Machine-learning estimates for materials that may not exist (not simulated directly):

When the junction between Y₀.₅La₀.₅InO₃ and Pb₀.₅Sr₀.₅ZrO₃ (substrate: PbSn₀.₅Ti₀.₅O₃(001)) is calculated with an ML model of a dielectric-dependent hybrid + spin-orbit coupling (remark: this method failed a lab check), the band offset CBM(Sr₀.₅Pb₀.₅ZrO₃) − CBM(La₀.₅Y₀.₅InO₃) is -0.03 eV.
We ran an ML model of a dielectric-dependent hybrid + spin-orbit coupling on SrZr0.5Ti0.5O3/Sr0.5Ca0.5Hf0.25Sn0.75O3 on YScO3(001) (remark: this method failed a lab check) and found that its band offset CBM(Sr₀.₅Ca₀.₅Hf₀.₂₅Sn₀.₇₅O₃) − CBM(SrZr₀.₅Ti₀.₅O₃) is 0.46 eV.
We ran an ML model of a dielectric-dependent hybrid + spin-orbit coupling on the junction between Sr₀.₅Pb₀.₅Zr₀.₇₅Sn₀.₂₅O₃ and Sr₀.₅Ba₀.₅HfO₃ (substrate: BaSn₀.₅Ti₀.₅O₃(001)) (remark: this method failed a lab check) and found that its band offset CBM(Ba₀.₅Sr₀.₅HfO₃) − CBM(Sr₀.₅Pb₀.₅Zr₀.₇₅Sn₀.₂₅O₃) is 0.51 eV.
We ran an ML model of a dielectric-dependent hybrid + spin-orbit coupling on the junction between potassium niobate and strontium zirconate (substrate: BaSnO₃(001)) (remark: this method failed a lab check) and found that its band offset CBM(SrZrO₃) − CBM(KNbO₃) is 2.53 eV.
When the junction between β-Ga₁.₇₅In₀.₂₅O₃ and β-Ga₁.₅In₀.₅O₃ (substrate: β-Ga₂O₃(001)) is calculated with an ML model of a dielectric-dependent hybrid + spin-orbit coupling (remark: this method failed a lab check), the band offset CBM(β-In₀.₅Ga₁.₅O₃) − CBM(β-In₀.₂₅Ga₁.₇₅O₃) is -0.18 eV.
When the junction between sodium tantalate and Pb₀.₅Sr₀.₅SnO₃ (substrate: Sr₀.₅Pb₀.₅Hf₀.₇₅Ti₀.₂₅O₃(001)) is calculated with an ML model of a dielectric-dependent hybrid + spin-orbit coupling (remark: this method failed a lab check), the band offset CBM(Sr₀.₅Pb₀.₅SnO₃) − CBM(NaTaO₃) is -0.17 eV.
We ran an ML model of a dielectric-dependent hybrid + spin-orbit coupling on the junction between La₀.₅Y₀.₅Al₀.₂₅Sc₀.₇₅O₃ and Sr₀.₅Ba₀.₅TiO₃ (substrate: BaSnO₃(001)) (remark: this method failed a lab check) and found that its band offset CBM(Ba₀.₅Sr₀.₅TiO₃) − CBM(La₀.₅Y₀.₅Al₀.₂₅Sc₀.₇₅O₃) is -2.63 eV.
We ran an ML model of a dielectric-dependent hybrid + spin-orbit coupling on NaNb0.75Sb0.25O3/AgNbO3 on LaGaO3(001) (remark: this method failed a lab check) and found that its band offset CBM(AgNbO₃) − CBM(NaNb₀.₇₅Sb₀.₂₅O₃) is -0.46 eV.
We ran an ML model of a dielectric-dependent hybrid + spin-orbit coupling on the junction between sodium tantalate and BaGe₀.₇₅Hf₀.₂₅O₃ (substrate: SrTiO₃(001)) (remark: this method failed a lab check) and found that its band offset CBM(BaHf₀.₂₅Ge₀.₇₅O₃) − CBM(NaTaO₃) is -0.28 eV.
We ran an ML model of a dielectric-dependent hybrid + spin-orbit coupling on the junction between barium stannate and silver tantalate (substrate: K₀.₅Ag₀.₅Nb₀.₇₅Sb₀.₂₅O₃(001)) (remark: this method failed a lab check) and found that its band offset CBM(AgTaO₃) − CBM(BaSnO₃) is 0.68 eV.
We ran an ML model of a dielectric-dependent hybrid + spin-orbit coupling on the junction between β-Al₀.₇₅In₀.₅Ga₀.₇₅O₃ and β-Ga₁.₂₅Al₀.₇₅O₃ (substrate: β-AlIn₀.₂₅Ga₀.₇₅O₃(010)) (remark: this method failed a lab check) and found that its band offset CBM(β-Al₀.₇₅Ga₁.₂₅O₃) − CBM(β-Al₀.₇₅In₀.₅Ga₀.₇₅O₃) is 0.87 eV.
We ran an ML model of a dielectric-dependent hybrid + spin-orbit coupling on PbHfO3/Ba0.5Ca0.5SnO3 on LaIn0.5Lu0.5O3(001) (remark: this method failed a lab check) and found that its band offset CBM(Ba₀.₅Ca₀.₅SnO₃) − CBM(PbHfO₃) is -1.14 eV.